Machine-learning estimates, not calculations

Within ML-r2SCAN+rVV10, RbNdSe₂(0001) [R3̄m] covered by PbSe(100) [Fm3̄m] is found to have a work of separation W_sep of 0.24 J/m².